# Values estimated by a neural network for known or invented materials (not calculations)

When the (111) surface plane of cubic ZrCo3 (space group Pm-3m) is calculated with ML-r2SCAN, the r2SCAN-calculated oxygen adsorption energy ΔE_O is -1.63 eV.

We ran ML-r2SCAN+rVV10 on the bcc Na(100)/tetragonal TaP(001) interface (remark: this method failed a lab check) and found that its interface separation energy is 1.56 J/m2.

We ran ML-r2SCAN+rVV10 with HSE06 band edges on Fm-3m CoSi2(111) on Fm-3m Rb2TeCl6(111) (remark: this method failed a lab check) and found that its n-type Schottky barrier height is 1.13 eV.

We ran ML-r2SCAN+rVV10 with HSE06 band edges on P4/mmm NbIr(100) on Pnnm FeAs2(101) (remark: this method failed a lab check) and found that its n-type Schottky barrier height is 0.70 eV.